These calculated values have been blurred a little, so none is exact.

For Nb on Ti's site next to Y on Ti's site in anatase TiO2 (I41/amd), the binding energy (positive if they attract) (between neutral defects) expected from approximate HSE06 hybrid DFT is 3.24 eV.
The approximate HSE06 hybrid DFT functional places the binding energy (positive if they attract) (between neutral defects) for a Sc–Y defect pair (Sc_{Hf}–Y_{Hf}) in ferroelectric orthorhombic HfO2 (remark: the host may rearrange around Sc_Hf–Y_Hf(0)) at 0.69 eV.
Applied to an Al–Mg defect pair (Al_{Ga}–Mg_{Ga}) in wurtzite GaN, approximate HSE06 hybrid DFT gives the binding energy (positive if they attract) (between neutral defects) as -0.2 eV.
For the binding energy (positive if they attract) (between neutral defects) of a Te–H defect pair (Te_{Sb}–H_{i}) in cubic GaSb (remark: the host may rearrange around Te_Sb–H_i(0)), approximate HSE06 hybrid DFT yields about 0.95 eV.
Within approximate HSE06 hybrid DFT, the binding energy (positive if they attract) (between neutral defects) for a C–C defect pair (C_{Al}–C_{Al}) in alpha-Al2O3 (remark: the host may rearrange around C_Al–C_Al(0); C_Al–C_Al(0) may not be converged) comes to about 5.2 eV.
For the binding energy (positive if they attract) (between neutral defects) for a C–O defect pair (C_{Ga}–O_{N}) in wurtzite GaN (P63mc), the approximate HSE06 hybrid DFT value is about 1.6 eV.
With exchange and correlation described by approximate HSE06 hybrid DFT, the binding energy (positive if they attract) (between neutral defects) for a Si–O defect pair (Si_{La}–O_{i}) in A-type La2O3 is 3.03 eV.
In the case of Mn on Ga's site next to O on N's site in wurtzite GaN (P63mc), the binding energy (positive if they attract) (between neutral defects) from approximate HSE06 hybrid DFT is about 2.1 eV.
The binding energy (positive if they attract) (between neutral defects) that approximate HSE06 hybrid DFT assigns to a Hf–Sr defect pair (Hf_{Al}–Sr_{La}) in rhombohedral LaAlO3 is 5.7 eV.
